Machine-learning estimates (not first-principles results)

compound & functional & result \\
\hline
aluminum arsenide (111)A [F4̄3m] deposited on Sr₃As₄(010) [Fdd2], fit 2 & ML-r²SCAN+rVV10 with HSE06 band edges & VBM of AlAs relative to Sr₃As₄ -0.4 eV \\
AlInAs₂(001) [P4̄m2] [zincblende (100)] deposited on BaHfN₂(001) [P4/nmm], fit 2 & ML-r²SCAN+rVV10 with HSE06 band edges & VBM of AlInAs₂ relative to BaHfN₂ 0.4 eV \\
I-42m Cu2ZnSiTe4(001) on C2/m Ga4GeO8(001) & ML-r²SCAN+rVV10 with HSE06 band edges & VBM of Cu₂ZnSiTe₄ relative to Ga₄GeO₈ 4.0 eV \\
calcium peroxide (001) [I4/mmm] deposited on copper aluminum disulfide (101) [I4̄2d], fit 2 & ML-r²SCAN+rVV10 with HSE06 band edges & VBM of CaO₂ relative to CuAlS₂ -1.4 eV \\
Fdd2 Au2O3(110) on Pna21 BiInO3(010), fit 2 & ML-r²SCAN+rVV10 with HSE06 band edges & VBM of Au₂O₃ relative to BiInO₃ 0.0 eV \\
BaAgP(101̄0) [P6₃/mmc] deposited on tin selenide (100) [Pnma] & ML-r²SCAN+rVV10 with HSE06 band edges & VBM of BaAgP relative to SnSe 0.8 eV \\
CaMg₂Sb₂(101̄1) [P3̄m1] deposited on silver aluminum telluride (101) [I4̄2d] & ML-r²SCAN+rVV10 with HSE06 band edges & VBM of CaMg₂Sb₂ relative to AgAlTe₂ 0.9 eV \\
cadmium diarsenide (110) [I4₁22] deposited on germanium dioxide (100) [P4₂/mnm] & ML-r²SCAN+rVV10 with HSE06 band edges & VBM of CdAs₂ relative to GeO₂ 3.7 eV \\
beryllium selenide (110) [F4̄3m] deposited on germanium(100) [Fd3̄m], fit 2 & ML-r²SCAN+rVV10 with HSE06 band edges & VBM of BeSe relative to Ge -1.9 eV \\
P63/mmc MoSe2(0001) on Pm-3m PbTiO3(110) & ML-r²SCAN+rVV10 with HSE06 band edges & VBM of MoSe₂ relative to PbTiO₃ 1.0 eV \\
strontium bromide (110) [P4/n] deposited on zinc sulfide (110) [F4̄3m] & ML-r²SCAN+rVV10 with HSE06 band edges & VBM of SrBr₂ relative to ZnS -0.8 eV \\
silicon carbide (111)B [F4̄3m] deposited on indium monoselenide (0001) [P6̄m2] & ML-r²SCAN+rVV10 with HSE06 band edges & VBM of SiC relative to InSe 0.0 eV \\